| compound | space group | case | functional | remark | result |
|---|---|---|---|---|---|
| amorphous Fe66Ti20Ge14 oxide | - | - | ML-r²SCAN | a learned potential made the glass | low-frequency dielectric constant 15.8 |
| cubic HoRh(111)/cubic zirconium nitride (100) | - | - | ML-r²SCAN+rVV10 | this method failed a lab check | W_sep 2.77 J/m2 |
| cubic beryllium telluride (110)/cubic cuprous oxide (110) heterostructure | - | - | ML-r²SCAN+rVV10 with HSE06 band edges | - | hole barrier from BeTe into Cu2O 0.17 eV |
| TiPt3 on Ge(110) | - | - | ML-r²SCAN with HSE06 band edges | this method failed a lab check | n-type Schottky barrier 0.57 eV |
| a-Si0.57Al0.37La0.06O1.233N0.368 | - | - | ML-HSE | a learned potential made the glass | estimated band gap (tail states included) 4.56 eV |
| monoclinic Ga2Au6Sr | C2/m, monoclinic | - | ML-r²SCAN | - | modulus of elasticity in shear 18.6 GPa |
| orthorhombic disilicon dinitride oxide (110)/orthorhombic AlInN2(010) [wurtzite (10-10)] heterostructure | - | - | ML-r²SCAN+rVV10 with HSE06 band edges | - | hole barrier from Si2N2O into AlInN2 -0.75 eV |
| monoclinic Ga3PdEr2 | Cm, monoclinic | neutral vacant gallium site (VGa), Ga-rich | ML-r²SCAN | - | ΔEf 1.85 eV |
| crystalline Hf3Al on amorphous HfO2 with 4.5 O/nm² between them | - | - | ML-r²SCAN | a learned potential made the glass | ideal work of separation with unrelaxed surfaces 3.50 J/m2 |
| monolayer h-BN on Hf(0001) | - | - | ML-r²SCAN+rVV10 with HSE06 band edges | this method failed a lab check | n-type Schottky barrier 2.02 eV |
| NbC on ZnO(000-1) | - | - | ML-r²SCAN | - | interfacial energy σ -1.56 J/m2 |
| triclinic GaRbSiO4 | P-1, triclinic | - | ML-r²SCAN | - | ε_elec from r2SCAN 2.52 |
| orthorhombic ordered W0.5Mo0.5S2 | Cmm2, orthorhombic | hydrogen interstitial (H_i) | ML-HSE | further charges may be stable | donor level (0/+) above Ev 0.98 eV |
| tetragonal BiCu2Pd5 | I4/mmm, tetragonal | (001) slab | ML-r²SCAN | - | work function Φ 4.33 eV |
| cubic Ag5Cu2Ga2In3Th | Fm-3m, cubic | - | ML-r²SCAN | - | bulk resistivity at room temperature 18.9 μΩ·cm |
| a-As29Ga21Se50 | - | - | ML-r²SCAN+D3 | a learned potential made the glass | per-atom formation energy -0.28 eV per atom |